We used a machine-learned model to estimate what the named method would give for every value below; these are not calculations or measurements. Some random noise has been added.

For a system consisting of Cl incorporated on the O sublattice complexed with an interstitial F atom in θ-Al2O3, the surrogate DFT-HSE06 complex binding energy (positive means attraction) for neutral defects is 3.4 eV.
The table lists the surrogate DFT-HSE06 complex binding energy (neutral pair from neutral constituents, > 0 is attractive) for Nb_i-N_O in magnesium oxide (Fm-3m, cubic) as 5.4 eV.
The table lists the surrogate DFT-HSE06 binding energy of the complex for neutral defects (energy released on pairing) for a vacancy of F next to Cl on F's site in CaF2 (Fm-3m) as about 0.5 eV.
For a system consisting of the fluorine-molybdenum pair (F(i)–Mo(i)) in ceria (CeO2), the surrogate DFT-HSE06 binding energy E_b for neutral pair from neutral constituents (isolated defects minus complex) is about 2.32 eV.
This section concerns a pair made of S at the N position and a S interstitial defect (S$_{N}$–S$_{i}$) in beta-trisilicon tetranitride, whose pair binding energy (neutral defects, energy cost of separating the pair) in surrogate DFT-HSE06 is 3.6 eV.
At the surrogate DFT-HSE06 level, the E$_b$ for neutral defects (isolated defects minus complex) for C on As's site next to interstitial Cl in zinc-blende AlAs (F-43m) is 1.1 eV.
Turning to the Bi-Cu pair (Bi_S–Cuᵢ) in zincblende ZnS (F-43m), the surrogate DFT-HSE06 complex binding energy (neutral defects, energy cost of separating the pair) amounts to 2.9 eV.
As for the Cu_Mo substitutional defect paired with an extra Mo atom on the monolayer at nearest-neighbour distance in single-layer molybdenum disulfide, the pairing energy (isolated neutral defects minus neutral pair, positive if bound) with surrogate DFT-HSE06 comes out at 5.5 eV.
With exchange and correlation described by surrogate DFT-HSE06, the binding energy (positive if they attract) (between neutral defects) for a B–Nb defect pair (B_Zr–Nb_i) in baddeleyite (ZrO2) is 6.1 eV.
[surrogate DFT-HSE06] The pairing energy (positive = bound) for neutral pair from neutral constituents for Bi on O's site next to interstitial Ag in ceria (CeO2) (Fm-3m) is 2.1 eV.
With the surrogate DFT-HSE06 functional, the binding energy (positive if they attract) (between neutral defects) for a defect pair of substitutional Li on the W site and a native W interstitial in 2H-WSe2 works out to about 5.7 eV.
The surrogate DFT-HSE06 result for the binding energy (positive if they attract) (between neutral defects) of the Ti–Ti complex (Ti_i–Ti_i) in cubic BAs (F-43m) is 1.4 eV.
The complex binding energy (neutral defects, energy cost of separating the pair) obtained with surrogate DFT-HSE06 for the $\mathrm{Zn_{i}}$–$\mathrm{B_{Ga}}$ complex in gallium(III) antimonide is 0.38 eV.
The surrogate DFT-HSE06 value of the binding energy E_b (energy cost of separating the pair) for neutral pair from neutral constituents for interstitial sodium paired with arsenic at the tin position in tetragonal tin monoxide is 0.3 eV.
The E_bind (neutral defects, positive if bound) for the platinum interstitial adjacent to tellurium replacing phosphorus in InP, according to surrogate DFT-HSE06, is 0.11 eV.
Turning to Zn substituting for Mo with C occupying one Se site as its nearest neighbour in single-layer molybdenum diselenide, the surrogate DFT-HSE06 neutral complex binding energy amounts to about 1.4 eV.
Applied to Sb on Y's site next to interstitial Sc in cubic Y2O3 (Ia-3), surrogate DFT-HSE06 gives the complex binding energy for neutral pair from neutral constituents (isolated defects minus complex) as 3.0 eV.
Result for Cd on Be's site next to Fe on Be's site in wurtzite BeO (P63mc), surrogate DFT-HSE06 level, binding energy of the complex (positive = bound) for neutral defects: about 1.0 eV.
